Approximate values from a learned model for real and hypothetical materials:

TaW2N5 [P3m1] | ML-G0W0 with spin-orbit coupling | estimated E_gap: 0.32 eV
Be3MgN8Si4 [#19] | ML-GW (G0W0@r²SCAN) | estimated E_gap: 7.00 eV